## Ag(111) on Nb2O5(110) (B-type pentoxide structure)
ML-r²SCAN+rVV10 with HSE06 band edges results
n-type Schottky barrier height: 1.27 eV

## Ag(111) on ZnGa2O4(001) (spinel structure)
ML-r²SCAN+rVV10 with HSE06 band edges results
n-type Schottky barrier height: 1.19 eV

## Rh(111)/MgO(001)
ML-r²SCAN+rVV10 with HSE06 band edges results
n-type Schottky barrier height: 3.89 eV

## Ba(110)/Pb-terminated PbTiO3(100)
ML-r²SCAN+rVV10 with HSE06 band edges results
n-type Schottky barrier height: 0.44 eV